Surrogate-model predictions:

Formula	Space group	Case	Theory	Remark	Result
amorphous Ti56Zr21Ni23	-	-	ML-r²SCAN	a learned potential made the glass	mass density 5.90 g/cc
MgPb3K8Cl16	C2/m, #12	-	ML-r2SCAN+rVV10	-	rigidity modulus 9.3 GPa
a-Si0.91Al0.09O1.28N0.45	-	-	ML-r²SCAN	a learned potential made the glass	ΔEf -2.34 eV atom⁻¹
ZrNi3 on Si(111), with segregated Ga	-	-	ML-r2SCAN with HSE06 band edges	this method failed a lab check	electron barrier height 0.53 eV
Sn16Zn7Cd8NiAs32	P-4, #81	-	ML-HSE	-	estimated VBM–CBM gap 0.23 eV
BiCl3	P63/m, #176	(0001) surface	ML-r²SCAN	-	E_vac − E_VBM 8.07 eV
PbLa4O8	C2/m	-	ML-HSE	-	E_form -2.91 eV atom⁻¹
HgAg2SiSe3S	P-1, #2	-	ML-DD-r2SCANH with spin-orbit coupling	-	estimated VBM–CBM gap 1.53 eV
Be2TiScGe2	P-3m1, #164	-	ML-r²SCAN	-	ħω_p 3.72 eV
Mg2Pb3Se5	R-3m, #166	-	ML-HSE	-	E_form -0.89 eV atom⁻¹
Sc2NbNa	P4/mmm, #123	(001) surface	ML-r²SCAN	-	E_vac − EF 2.59 eV
Ba3In(BO3)3	R-3	at 300 K	ML-r²SCAN	-	isotopically pure κph 2.44 W/m·K